Machine-learning estimates, not calculations

According to ML-estimated r2SCAN+rVV10, Ca(001) on Sr-ended SrMoO3(001) (cubic perovskite structure) (remark: this method has passed no lab check, and failed one on pairs that react) has a reversible work per unit area to separate the interface into two free surfaces of 0.75 J/m2.
At the ML-estimated r2SCAN+rVV10 level, P21/c Pd7Se2(001) on Pm-3m HfRu(110) shows a work per unit area to separate the interface into two free surfaces of 3.72 J/m2.
According to ML-estimated r2SCAN+rVV10, R-3m PtCoO2(0001) on R-3m TlBiS2(10-14) (remark: this method failed a lab check: work of separation) has a work per unit area to separate the interface into two free surfaces of 3.08 J/m2.
According to ML-estimated r2SCAN+rVV10, the hcp osmium (101̄0)/tetragonal MnPd (001) interface has a work per unit area to separate the interface into two free surfaces of 4.9 J/m2.
At the ML-estimated r2SCAN+rVV10 level, P63/mmc Ru(0001) on Pm-3m ScPd3(100) shows a work per unit area to separate the interface into two free surfaces of 4.22 J/m2.
At the ML-estimated r2SCAN+rVV10 level, the tetragonal titanium diantimonide (110)/tetragonal lanthanum oxyfluoride (001) interface (remark: this method failed a lab check: work of separation) shows a work per unit area to separate the interface into two free surfaces of 1.19 J/m2.
According to ML-estimated r2SCAN+rVV10, the cubic Mg₃NF₃ (100)/cubic strontium chloride (111) interface has a work per unit area to separate the interface into two free surfaces of 0.4 J/m2.
At the ML-estimated r2SCAN+rVV10 level, the monoclinic barium bismuthate (010)/rhombohedral cesium germanium iodide (112̄0) interface shows a work per unit area to separate the interface into two free surfaces of 0.76 J/m2.
According to ML-estimated r2SCAN+rVV10, Pm-3m FeCo(110) on Cmcm ScSi(010) has a work per unit area to separate the interface into two free surfaces of 2.8 J/m2.
According to ML-estimated r2SCAN+rVV10, the FeB-type zirconium monogermanide (010)/cubic lanthanum dihydride (111) interface has a work per unit area to separate the interface into two free surfaces of 1.98 J/m2.
According to ML-estimated r2SCAN+rVV10, the orthorhombic rhodium(III) oxide (100)/CsCl-type thallium chloride (110) interface has a work per unit area to separate the interface into two free surfaces of 0.98 J/m2.
According to ML-estimated r2SCAN+rVV10, the cubic iridium (110)/orthorhombic phosphorus (010) interface (remark: this method failed a lab check: work of separation) has a work per unit area to separate the interface into two free surfaces of 3.75 J/m2.
At the ML-estimated r2SCAN+rVV10 level, the rhombohedral RbTbS₂ (101̄4)/cubic titanium nickel tin (110) interface shows a work per unit area to separate the interface into two free surfaces of 1.25 J/m2.
According to ML-estimated r2SCAN+rVV10, Fm-3m Co2MnGa(110) on I-42d CuGaSe2(110) (remark: this method failed a lab check: work of separation) has a work per unit area to separate the interface into two free surfaces of 1.71 J/m2.
According to ML-estimated r2SCAN+rVV10, the orthorhombic Nb₂B₃ (010)/cubic lithium sulfide (111) interface (remark: this method failed a lab check: work of separation) has a work per unit area to separate the interface into two free surfaces of 1.44 J/m2.
At the ML-estimated r2SCAN+rVV10 level, the fcc copper (100)/pyrochlore bismuth iridate (110) interface shows a work per unit area to separate the interface into two free surfaces of 2.27 J/m2.
According to ML-estimated r2SCAN+rVV10, the bct protactinium (101)/NiAs-type rhodium monotelluride (101̄1) interface has a work per unit area to separate the interface into two free surfaces of 4.38 J/m2.
At the ML-estimated r2SCAN+rVV10 level, the CrB-type tantalum monoboride (010)/cubic boron nitride (110) interface (remark: this method failed a lab check: work of separation) shows a work per unit area to separate the interface into two free surfaces of 2.9 J/m2.
At the ML-estimated r2SCAN+rVV10 level, the Cu₃Au (111)–rock salt-structured magnesium oxide (110) interface (remark: this method failed a lab check: a work of adhesion's change between two substrates) shows a reversible work per unit area to separate the interface into two free surfaces of 1.55 J/m2.
According to ML-estimated r2SCAN+rVV10, the hexagonal LaZn₅ (112̄1)/orthorhombic CsCuO (100) interface (remark: this method failed a lab check: work of separation) has a work per unit area to separate the interface into two free surfaces of 0.85 J/m2.
According to ML-estimated r2SCAN+rVV10, the tetragonal barium titanate (110)/cubic hafnium oxide (110) interface has a work per unit area to separate the interface into two free surfaces of 1.25 J/m2.
According to ML-estimated r2SCAN+rVV10, the tetragonal tetrapalladium sulfide (001)/chalcopyrite CaGeN₂ (100) interface (remark: this method failed a lab check: work of separation) has a work per unit area to separate the interface into two free surfaces of 2.29 J/m2.
At the ML-estimated r2SCAN+rVV10 level, the cubic scandium antimonide (100)/hcp osmium (0001) interface shows a work per unit area to separate the interface into two free surfaces of 2.74 J/m2.
At the ML-estimated r2SCAN+rVV10 level, the monoclinic Pt₃Si (101̄)/cubic Laves phase YPt₂ (100) interface shows a work per unit area to separate the interface into two free surfaces of 3.83 J/m2.
At the ML-estimated r2SCAN+rVV10 level, the cubic TiRu (110)/CsCl-type TbZn (111) interface shows a work per unit area to separate the interface into two free surfaces of 3.24 J/m2.
According to ML-estimated r2SCAN+rVV10, the antiperovskite Ti₃AlC (100)/cubic germanium telluride (100) interface (remark: this method failed a lab check: work of separation) has a work per unit area to separate the interface into two free surfaces of 2.54 J/m2.
According to ML-estimated r2SCAN+rVV10, the monoclinic titanium monoxide (201̄)/tetragonal titanium trialuminide (001) interface has a work per unit area to separate the interface into two free surfaces of 2.45 J/m2.
At the ML-estimated r2SCAN+rVV10 level, the cubic TiIr₃ (110)/cubic silicon (110) interface (remark: this method failed a lab check: work of separation) shows a work per unit area to separate the interface into two free surfaces of 5.04 J/m2.
At the ML-estimated r2SCAN+rVV10 level, the cubic LaPt₂ (111)/pyrite-type palladium diantimonide (100) interface shows a work per unit area to separate the interface into two free surfaces of 2.21 J/m2.
According to ML-estimated r2SCAN+rVV10, Pnma HfSi(001) on Fm-3m Yb(110) has a work per unit area to separate the interface into two free surfaces of 2.08 J/m2.
According to ML-estimated r2SCAN+rVV10, the C40 niobium digermanide (0001)/bcc lithium (111) interface has a work per unit area to separate the interface into two free surfaces of 1.99 J/m2.
At the ML-estimated r2SCAN+rVV10 level, the hexagonal Ru₇B₃ (112̄0)/half-Heusler ThNiSn (110) interface (remark: this method failed a lab check: work of separation) shows a work per unit area to separate the interface into two free surfaces of 3.87 J/m2.